1. junction between In₀.₃₁₂₅Ga₀.₆₈₇₅P and Al₀.₈₁₂₅Ga₀.₁₈₇₅P, pseudomorphic on GaAs(001): ML-HSE06 with spin–orbit coupling (remark: this method failed a lab check) hole barrier from the first layer into the second 0.36 eV
2. CsMo₂In₂ in C2/m, monoclinic: ML-DFT-r2SCAN resistivity at 300 K 65 μΩ cm
3. R-3m Pt3Te4(0001) on P63/mmc MoTe2(0001): ML-r²SCAN+rVV10 (remark: this method failed a lab check) work of separation 0.36 J/m²
4. Ba2ScCr3Se8 in R-3m: ML-DFT-HSE06 electronic permittivity 7.37